Learned estimates of DFT results for possibly hypothetical materials.

ML-r²SCAN with HSE06 band edges predicts that a missing N atom (V$_{\mathrm{N}}$) in Mg$_{3}$MoN$_{4}$ in Pmn2$_{1}$, No. 31 (remark: further charges may be stable) has a (0/+) thermodynamic transition level above the valence band edge of 3.08 eV.
ML-DFT-PBEsol predicts that the (101) facet of YAg$_{2}$Si$_{2}$ in I4/mmm, No. 139 has an electron work function of 3.08 eV.
ML-r²SCAN+rVV10 gives Pd-ended PdCoO$_{2}$ (0001) with a V (110) overlayer (remark: this method failed a lab check) a separation work of 6.11 J m-2.
an ML model of a dielectric-dependent hybrid with spin–orbit coupling predicts that the LaScO$_{3}$–NaSbO$_{3}$ heterointerface grown on La$_{0.5}$Y$_{0.5}$ScO$_{3}$(001) (remark: this method failed a lab check) has a band offset CBM(NaSbO$_{3}$) − CBM(LaScO$_{3}$) of -3.85 eV.
ML-DFT-r2SCAN gives crystalline WZrC2 on amorphous SiO2 (remark: a learned potential made the glass; this method failed a lab check) an effective work function (EWF) of 3.90 eV.
ML-r²SCAN+rVV10 predicts that ZnO (11$\bar{2}$0) with an Os (0001) overlayer (remark: this method failed a lab check) has a separation work of 1.80 J m-2.
ML-DFT-r2SCAN gives Cu$_{4}$I$_{3}$Br in Cm, No. 8 a modulus of rigidity of 13.6 GPa.
ML-r²SCAN with HSE06 band edges gives Cd$_{2}$SeTe (001) with a Ni$_{3}$Sb overlayer (remark: this method failed a lab check) an n-type Schottky barrier height of 0.09 eV.
ML-DFT-r2SCAN gives Ta$_{6}$Nb$_{2}$GaNi$_{3}$Pt$_{12}$ in Cmmm, No. 65 a room-temperature resistivity of 39.9 μΩ cm.
ML-r²SCAN+rVV10 gives La$_{4}$SiAsSe$_{2}$ in P2/m, No. 10 a bulk modulus K of 69 GPa.
ML-DFT-r2SCAN predicts that melt-quenched amorphous SnO$_{2}$-ZnO-In$_{2}$O$_{3}$-HfO$_{2}$ (23 mol% ZnO, 14.2 mol% HfO$_{2}$ and 9.3 mol% In$_{2}$O$_{3}$, balance SnO$_{2}$) (remark: a learned potential made the glass) has an ε(0) of 15.6.
ML-DFT-r2SCAN predicts that Ti$_{4}$Fe$_{3}$Cl in Pmmm, No. 47 has a plasma frequency ω$_{p}$ of 3.31 eV.
ML-r²SCAN+rVV10 predicts that melt-quenched amorphous Te$_{63}$Si$_{24}$Ge$_{13}$ (remark: a learned potential made the glass) has a volumetric mass density of 4.62 g/cm³.
ML-DFT-r2SCAN predicts that CsCaO2 in Cmcm has an electron effective mass m* of 1.54 m_e.
ML-DFT-HSE06 gives melt-quenched amorphous Ta$_{2}$O$_{5}$-Ga$_{2}$O$_{3}$-TiO$_{2}$ (20.2 mol% Ga$_{2}$O$_{3}$ and 7.7 mol% TiO$_{2}$, balance Ta$_{2}$O$_{5}$) (remark: a learned potential made the glass) an estimated electronic gap counting tail states of 4.55 eV.
an ML model of an optimally tuned hybrid with spin-orbit coupling predicts that Ag2TaNbO6 in R3 has an estimated bandgap of 3.69 eV.
ML-r²SCAN+rVV10 with HSE06 band edges gives ThO$_{2}$ (111) with a Cd (0001) overlayer an n-type Schottky barrier height of 2.37 eV.
ML-r²SCAN+rVV10 with HSE06 band edges gives the wolframite-type InNbO$_{4}$ (010)/anosovite-type Ta$_{3}$N$_{5}$ (001) heterojunction a band offset VBM(InNbO$_{4}$) − VBM(Ta$_{3}$N$_{5}$) of -2.31 eV.
ML-DD-RSH-CAM predicts that Cr on Sb's site in NbRuSb in F-43m (remark: further charges may be stable) has a (0/+) thermodynamic transition level above the valence band edge of 0.05 eV.
ML-r²SCAN+rVV10 with HSE06 band edges predicts that the trigonal Hf$_{2}$N$_{2}$S (0001)/SiO$_{2}$ (110) (I$\bar{4}$2d) heterojunction has a band offset VBM(Hf$_{2}$N$_{2}$S) − VBM(SiO$_{2}$) of 3.25 eV.
ML-r²SCAN+rVV10 predicts that Si$_{2}$H$_{2}$S$_{3}$ in P$\bar{4}$2$_{1}$c, No. 114 (remark: without LO-TO splitting) has a highest Γ-point phonon frequency of 1854 cm-1.
ML-r²SCAN with HSE06's shift predicts that melt-quenched amorphous SnO$_{2}$-ZnO-ZrO$_{2}$-In$_{2}$O$_{3}$ (31.6 mol% ZnO, 12.2 mol% ZrO$_{2}$ and 2 mol% In$_{2}$O$_{3}$, balance SnO$_{2}$) (remark: a learned potential made the glass; this method failed a lab check) has an estimated E$_{g}$ (Tauc) of 2.67 eV.
ML-r²SCAN+rVV10 predicts that the interchange of one Ni atom and one Bi atom in SrBi$_{2}$NiSe$_{5}$ in C2/m, No. 12 (charge: 0) has a formation energy of a close antisite pair of 1.44 eV.
ML-DFT-PBEsol gives Ti$_{2}$NbSb in P4$_{2}$/mmc, No. 131 a modulus of rigidity of 41.2 GPa.
ML-r²SCAN with HSE06's shift gives melt-quenched amorphous In$_{2}$O$_{3}$-doped SiO$_{2}$ (7.5 mol% In$_{2}$O$_{3}$) (remark: a learned potential made the glass; this method failed a lab check) an estimated E$_{g}$ (Tauc) of 5.08 eV.
ML-DFT-r2SCAN gives LiMgPaS$_{4}$ in Imma, No. 74 an electron effective mass m* of 7.7 m_e.
ML-DFT-r2SCAN predicts that Sm$_{2}$Co$_{5}$B$_{2}$ in Cmcm, No. 63 has a modulus of rigidity of 69 GPa.
ML-DFT-r2SCAN gives amorphous Ga73La27 oxynitride with 36% N (remark: a learned potential made the glass) a ΔE$_{form}$ of -1.99 eV/atom.
ML-DFT-r2SCAN predicts that MgPd5Zn6 in Immm has a bulk modulus K of 139 GPa.
ML-r²SCAN+rVV10 gives melt-quenched amorphous ZnO-WO$_{3}$-In$_{2}$O$_{3}$ (42.6 mol% WO$_{3}$ and 6.4 mol% In$_{2}$O$_{3}$, balance ZnO) (remark: a learned potential made the glass) a Young's modulus of 57 GPa.
ML-r²SCAN+rVV10 gives Pt$_{9}$H$_{14}$N$_{4}$Ni in P$\bar{1}$, No. 2 a bulk modulus K of 95 GPa.
ML-DFT-r2SCAN gives the (131) facet of InSn$_{2}$Bi$_{15}$Pd$_{9}$ in C2/m, No. 12 an electron work function of 4.19 eV.